Estimated by a model fitted to DFT

Formula	Functional	Remark	Work of separation W_sep [J/m2]
Al(111) grown on NiTe2(0001)	ML-estimated r²SCAN+rVV10	-	0.92
I41/amd YSi2(101) on Cmce FeSi2(010)	ML-estimated r²SCAN+rVV10	this method failed a lab check: work of separation	2.11
SrO(100) grown on triclinic HfZrO4(001) [baddeleyite (001)]	ML-estimated r²SCAN+rVV10	-	1.59
InP(111)B grown on Cs2Se3(110)	ML-estimated r²SCAN+rVV10	-	0.86
Pb(111) grown on Ca2Ta2O7(100)	ML-estimated r²SCAN+rVV10	this method failed a lab check: work of separation	0.52
body-centered cubic W(111) grown on CaGeN2(001)	ML-estimated r²SCAN+rVV10	this method failed a lab check: work of separation	3.54
Re(0001) on a rock salt-structured NaF(110) substrate	ML-estimated r²SCAN+rVV10	this method failed a lab check: a work of adhesion's change between two substrates	0.54
ZnGa2Te4(100) grown on YInO3(10-10)	ML-estimated r²SCAN+rVV10	-	0.37
LaPt2(100) grown on AuSn(10-10)	ML-estimated r²SCAN+rVV10	-	2.44
TaAs(103) grown on InNbO4(010)	ML-estimated r²SCAN+rVV10	this method failed a lab check: work of separation	0.91
VB(010) grown on Na(111)	ML-estimated r²SCAN+rVV10	-	1.1
TiW(111) [bcc (111)] grown on NiTe2(0001)	ML-estimated r²SCAN+rVV10	-	3.19